Estimated by a model fitted to DFT

Crystal & Symmetry & Case & Functional & Remark & Result \\
\hline
zinc-blende GaAs & F-43m & Ge-on-Ga substitution with the H interstitial as its nearest neighbour & estimated HSE06 & shallow levels aren't counted & charge transition level (+2/0) below the conduction band minimum 0.98 eV \\
polar orthorhombic HfO2 & - & Te on O's site next to interstitial Mn & ML-HSE06 & shallow levels aren't counted & -2/-3 charge-state transition energy above the VBM 5.64 eV \\